Machine-learning estimates, not calculations

* w-AlN, H_i-Mn_i complex: ML-estimated HSE06 binding energy (attraction positive) for H_i(-1) + Mn_i(0) → H_i–Mn_i(-1) 0.43 eV
* 4H-silicon carbide, substitutional vanadium on the Si site neighboring substitutional In on the C site: surrogate HSE06 pair binding energy for In_C^+1 + vanadium_Si^+1 ⇌ (In_C-vanadium_Si)^+2 (positive means attraction) 1.06 eV
* monoclinic HfO2 [P21/c], nearest-neighbor pair of interstitial K and N replacing an O atom: ML-HSE06 binding energy (positive if they attract) (N_O(+5) + K_i(+1) → N_O–K_i(+6)) -0.53 eV
* Hf0.5Zr0.5O2 in hafnia's polar orthorhombic form, with Hf and Zr in alternate (001) planes, P on Zr's site next to interstitial Cu: ML-HSE06 binding energy (positive if they attract) (Fermi level at mid-gap) 0.77 eV
* zinc-blende ZnSe, 1NN complex of a single Al atom replacing Zn with the Fe-on-Zn substitution: surrogate HSE06 complex binding energy for total charge +1 0.12 eV
* β-Si3N4, substitutional Ge on the Si sublattice next to Na substituting for Si: ML-HSE06 binding energy when E_F lies at the conduction band's bottom -1.92 eV
* hafnon, HfSiO4, P in place of one Si atom beside Fe in place of one Hf atom: ML-HSE06 charge-conserving binding energy for Fe_Hf(-2) + P_Si(+1) → Fe_Hf–P_Si(-1) 1.01 eV
* germanium, Be at a site normally held by Ge directly beside an extra O atom between lattice sites: ML-estimated HSE06 binding energy with pair and constituents neutral 0.5 eV
* Si-I, interstitial Cl next to interstitial Co: ML-estimated HSE06 binding energy (positive if they attract) (Cl_i(0) + Co_i(+1) → Cl_i–Co_i(+1)) 0.5 eV
* crystalline InGaZnO4, with Ga and Zn ordered in rows, complex of substitutional Li on the In sublattice and a W atom occupying an In site: ML-HSE06 equilibrium binding energy at the valence band's top 0.48 eV
* tetragonal rutile SnO2, first-neighbour pair formed by substitutional In on the Sn site and the Ag-on-Sn substitution: estimated HSE06 neutral complex dissociation energy 0.85 eV
* wurtzite ZnO, Ag on Zn's site next to Hf on Zn's site: ML-HSE06 energy released by the reaction Ag_Zn(0) + Hf_Zn(+2) → Ag_Zn–Hf_Zn(+2) 0.25 eV
* monoclinic ZrO2 [P21/c], interstitial Cu next to interstitial Ni: ML-HSE06 association energy for Cu_i(+1) + Ni_i(0) → Cu_i–Ni_i(+1) 0.43 eV
* alpha-Al2O3, interstitial Co immediately neighbouring substitutional Zr on the Al site: ML-predicted HSE06 binding energy at E_F = the valence band's top -1.14 eV
* α-quartz SiO2, substitutional Be on the Si sublattice next to an O atom at an interstitial site: ML-predicted HSE06 binding energy (positive if they attract) (Be_Si(-2) + O_i(0) → Be_Si–O_i(-2)) 0.65 eV
* rock-salt MgO, first-neighbour pair formed by one Ga atom in place of a host Mg atom and the Zn-on-Mg substitution: ML-HSE06 binding energy at E_F = the valence band's top -0.45 eV
* sinoite (Si2N2O), C_N-Fe_Si complex: ML-predicted HSE06 reaction energy gain for C_N(-1) + Fe_Si(-2) → C_N–Fe_Si(-3) -1.71 eV
* zinc-blende GaAs, Si on Ga's site next to Sr on Ga's site: surrogate HSE06 charge-neutral pair binding energy 1.7 eV
* SiGe, ordered as zinc blende (the real alloy is random), nearest-neighbor pair of a V_Si vacancy and Lu on the Si site: estimated HSE06 complex binding energy for total charge -1 0.78 eV
* cubic BN, complex of carbon on the boron site and calcium in place of one boron atom: ML-estimated HSE06 complex binding energy, C_B(-1) + Ca_B(-1) → C_B–Ca_B(-2) 0.51 eV
* cuprite (Cu2O), substitutional S on the O sublattice beside Cd in place of one Cu atom: ML-estimated HSE06 complex binding energy, Cd_Cu(0) + S_O(0) → Cd_Cu–S_O(0) 0.08 eV
* zinc-blende InP, Ga on P's site next to a vacancy of In: ML-HSE06 binding energy (positive if they attract) (Ga_P(0) + v_In(-1) → Ga_P–v_In(-1)) 2.54 eV
* tungstenite (WS2) [P63/mmc], nearest-neighbour configuration of the C-on-S substitution and the Hf-on-W substitution: estimated HSE06 pair binding energy for a Fermi level at the valence band's top 0.51 eV
* β-Ga2O3 [C2/m], complex of one Si atom in place of a host O atom and Ca on the Ga sublattice at nearest-neighbour separation: ML-predicted HSE06 binding energy (attraction positive) for Ca_Ga(-1) + Si_O(+1) → Ca_Ga–Si_O(0) 0.82 eV
* diamond, nearest-neighbour pair of an extra Be atom between lattice sites and N occupying one C site: ML-HSE06 equilibrium binding energy at the valence band's top -0.8 eV
* zinc-blende CdTe, nearest-neighbor pair of Si substituting for Cd and a Cl atom occupying a Te site: ML-HSE06 neutral-state association energy 0.66 eV
* wurtzite GaN, chlorine substituting for nitrogen beside aluminum replacing a gallium atom: ML-HSE06 binding energy evaluated at the conduction band's bottom 0.15 eV
* cubic Y2O3 [Ia-3], extra Y atom between lattice sites immediately neighbouring one Li atom in an interstitial position: ML-predicted HSE06 binding energy (positive if they attract) (between neutral defects) 0.67 eV
* bixbyite In2O3, Fe_In-Si_O pair: ML-estimated HSE06 neutral binding energy 1.3 eV
* zinc-blende GaP, complex of substitutional C on the Ga sublattice and Ge at a Ga site: surrogate HSE06 binding energy for E_F pinned at mid-gap -0.27 eV
* wurtzite BeO, substitutional Mg on the Be site and interstitial Ni on neighbouring sites: ML-HSE06 binding energy (positive if they attract) (between neutral defects) 0.46 eV
* anatase TiO2, 1NN complex of a single Cu interstitial with F occupying one O site: estimated HSE06 complex binding energy for total charge +3 -0.23 eV